# ML estimates for known or invented materials (not first-principles results)

Formula; Method; Remark; Valence band discontinuity ΔEv (positive if higher in the first layer) [eV]
GaSb/In0.8125Al0.1875As0.5625Sb0.4375, strained to GaSb (001); ML-HSE06 + SOC; this method failed a lab check; 0.28
GaSb/Al0.125Ga0.875Sb on InP(001); ML-HSE06 + SOC; this method failed a lab check; 0.06
In0.375Al0.0625Ga0.5625As0.1875P0.0625Sb0.75/In0.25Al0.75As0.75Sb0.25 on GaAs(001); ML-HSE06 + SOC; this method failed a lab check; 0.89
In0.5Al0.125Ga0.375As/Ge on In0.5625Ga0.4375As(001); ML-HSE06 + SOC; this method failed a lab check; -0.70
In0.5625Ga0.4375As0.125Sb0.875/GaSb, strained to InP (110); ML-HSE06 + SOC; this method failed a lab check; 0.12
Zn0.25Mg0.75S0.4375Te0.5625/Zn0.5625Mg0.4375S0.4375Te0.5625, strained to ZnTe (001); ML-HSE06 + SOC; this method failed a lab check; -0.22
In0.625Al0.375As0.9375P0.0625/In0.1875Al0.8125As0.625Sb0.375, strained to GaAs (001); ML-HSE06 + SOC; this method failed a lab check; -0.30
In0.125Ga0.875P/In0.375Al0.625As0.5P0.5 on GaAs(001); ML-HSE06 + SOC; this method failed a lab check; 0.16
In0.875Ga0.125As0.375P0.625/Zn0.25Cd0.3125Mg0.4375S0.5Se0.5, strained to InP (001); ML-HSE06 + SOC; this method failed a lab check; 1.15
CdTe/ZnMgTe (Zn content 18.75%), strained to CdTe (001); ML-HSE06 + SOC; this method failed a lab check; 0.49
Si0.625Ge0.3125Sn0.0625/Si on InP(110); ML-HSE06 + SOC; this method failed a lab check; 0.23
In0.1875Ga0.8125As0.6875P0.3125/In0.25Al0.5625Ga0.1875As0.75P0.25, strained to In0.125Al0.875As (001); ML-HSE06 + SOC; this method failed a lab check; 0.31
In0.25Ga0.75As0.125Sb0.875/In0.0625Ga0.9375As0.3125Sb0.6875 on GaSb(001); ML-HSE06 + SOC; this method failed a lab check; 0.05
InAlAs (In content 37.5%)/InAlAs (In content 12.5%), strained to In0.54Al0.46As (001); ML-HSE06 + SOC; this method failed a lab check; 0.05
In0.5Ga0.5As/In0.1875Al0.8125As on InP(001); ML-HSE06 + SOC; this method failed a lab check; 0.34
HgCdS (Hg content 62.5%)/MgSe, strained to Zn0.03Cd0.97S (110); ML-HSE06 + SOC; this method failed a lab check; 0.74
In0.25Ga0.75As0.75Sb0.25/GaAs on InP(001); ML-HSE06 + SOC; this method failed a lab check; 0.09
In0.1875Ga0.8125As0.25Sb0.75/In0.25Al0.75As0.1875Sb0.8125, strained to In0.875Al0.125As (001); ML-HSE06 + SOC; this method failed a lab check; 0.25
In0.25Al0.75As/CdS0.75Se0.25 on InAs(110); ML-HSE06 + SOC; this method failed a lab check; 0.99
In0.875Ga0.125As/GaAs0.8125Sb0.1875 on GaAs(001); ML-HSE06 + SOC; this method failed a lab check; 0.02
Zn0.125Cd0.1875Mg0.6875Se/InP, strained to In0.75Ga0.25As (110); ML-HSE06 + SOC; this method failed a lab check; -1.08
ZnSe/HgMgS (Hg content 6.25%), strained to Hg0.3125Mg0.6875S (001); ML-HSE06 + SOC; this method failed a lab check; 1.34
Al0.25Ga0.75As0.5P0.5/GaAs0.1875P0.1875Sb0.625, strained to GaAs (001); ML-HSE06 + SOC; this method failed a lab check; -1.02
AlGaP (Al content 68.75%)/InAlAs (In content 12.5%), strained to GaP (001); ML-HSE06 + SOC; this method failed a lab check; -0.66